Surrogate-model predictions

Task: estimate the ML-predicted r2SCAN+rVV10 result for Pm-3m NdCd(100) on F-43m NiMnSb(100).
Answer: ideal work of separation 2.94 J/m²

Task: estimate the ML-predicted r2SCAN+rVV10 result for P41212 Ti5Si4(101) on F-43m BAs(100) (remark: this method failed a lab check: work of separation).
Answer: ideal work of separation 2.91 J/m²

Q: What does ML-predicted r2SCAN+rVV10 give for Fm-3m HfO2(110) on P3121 BeF2(10-10)?
A: The ideal work of separation is 1.47 J/m².

Task: estimate the ML-predicted r2SCAN+rVV10 result for P3̄m1 Ni₂In₃ (011̄1)/Im3̄m K (110).
Answer: ideal work of separation 1 J/m²

Q: What does ML-predicted r2SCAN+rVV10 give for CuZn (110) on a C (111) (diamond type) substrate (remark: this method failed its lab check)?
A: The ideal work of separation is 1.35 J/m².

Q: What does ML-predicted r2SCAN+rVV10 give for Cmcm CaTi₂O₄ (010)/P6₃/mmc Tl (0001)?
A: The ideal work of separation is 1.15 J/m².

Q: What does ML-predicted r2SCAN+rVV10 give for Im-3m Mo(110) on Fm-3m LiCl(100) (remark: this method failed a lab check: work of separation)?
A: The ideal work of separation is 0.45 J/m².

Task: estimate the ML-predicted r2SCAN+rVV10 result for Cmcm Pd3S(001) on Fm-3m NbC(100).
Answer: ideal work of separation 2.02 J/m²

Task: estimate the ML-predicted r2SCAN+rVV10 result for P4̄m2 InGaSb₂ (100) [zincblende (110)]/Pm3̄m Sr₃BiN (100).
Answer: ideal work of separation 0.98 J/m²

Task: estimate the ML-predicted r2SCAN+rVV10 result for R3̄m LiPb (112̄0)/I4̄2d ZnGeAs₂ (110) (remark: this method failed a lab check: work of separation).
Answer: ideal work of separation 0.89 J/m²

Task: estimate the ML-predicted r2SCAN+rVV10 result for Fm3̄m BaF₂ (110)/Fm3̄m CeO₂ (110).
Answer: ideal work of separation 0.75 J/m²

Q: What does ML-predicted r2SCAN+rVV10 give for Pnma Co₂Si (001)/P3̄m1 SnSe₂ (0001) (remark: this method failed a lab check: work of separation)?
A: The ideal work of separation is 2.07 J/m².

Q: What does ML-predicted r2SCAN+rVV10 give for P6₃/m Si₃N₄ (0001)/P3̄m1 Er₂O₂Se (0001)?
A: The ideal work of separation is 3.31 J/m².

Task: estimate the ML-predicted r2SCAN+rVV10 result for Pbcn Mo₂C (101)/I4̄2d AgGaTe₂ (101) (remark: this method failed a lab check: work of separation).
Answer: ideal work of separation 2.33 J/m²

Q: What does ML-predicted r2SCAN+rVV10 give for Fm3̄m LaMg₃ (111)/Fm3̄m LuS (100)?
A: The ideal work of separation is 1.25 J/m².

Q: What does ML-predicted r2SCAN+rVV10 give for Im-3m Cr(100) on Pnma TiSi(110)?
A: The ideal work of separation is 3.14 J/m².